Surrogate-model predictions for possibly hypothetical materials (not calculations):

Calculations on O vacancy in Bi2WO6 (space group P212121) with ML-DD-RSH-CAM (remark: further charges may be stable) yield a (+1/0) level relative to the valence band maximum of 3.7 eV. Calculations on europium incorporated on the copper sublattice (EuCu) in chalcopyrite copper aluminium ditelluride with ML-r2SCAN+rVV10 with HSE06 band edges (remark: further charges may be stable) yield a (+1/0) level relative to the valence band maximum of 1.8 eV. Calculations on an oxygen vacancy defect (VO) in SrCo₂O₄ (strontium cobalt oxide) (space group No. 11) with ML-r2SCAN with HSE06 band edges (remark: further charges may be stable) yield a (+1/0) level relative to the valence band maximum of 1.9 eV. Calculations on a hydrogen interstitial (Hᵢ) in lutetium vanadate (LuVO₄) (space group No. 141) with ML-r2SCAN with HSE06 band edges (remark: further charges may be stable) yield a (+1/0) level relative to the valence band maximum of 3.4 eV.